Estimates for ideal, clean interfaces

BiInO3(100) [Pna21]/SrTiO3(100) [Pm-3m] by ML-predicted r²SCAN+rVV10 -> separation work 1.32 J/m2
LaRh2(100) [Fd-3m]/YSi2(001) [I41/amd] by ML-predicted r²SCAN+rVV10 -> separation work 4.02 J/m2
Cu2GeTe3(121) [Imm2]/AlSb(110) [F-43m] by ML-predicted r²SCAN+rVV10 (remark: this method failed a lab check: work of separation) -> separation work 0.76 J/m2
NbAu2(10-10) [P6/mmm]/Si(110) [Fd-3m] by ML-predicted r²SCAN+rVV10 (remark: this method failed a lab check: work of separation) -> separation work 3.47 J/m2
Ni3Sn4(20-1) [C2/m]/LiPd(10-11) [P-6m2] by ML-predicted r²SCAN+rVV10 -> separation work 2.23 J/m2
P63/mcm Ti5Si3(10-10) on Pm-3n Nb3Ge(100) by ML-predicted r²SCAN+rVV10 -> separation work 3.96 J/m2
Ag2O(110) [Pn-3m]/AgAlTe2(101) [I-42d] by ML-predicted r²SCAN+rVV10 -> separation work 1.16 J/m2
I4/m Ba2CaWO6(101) on Cmcm CsCuO(010) by ML-predicted r²SCAN+rVV10 -> separation work 1.12 J/m2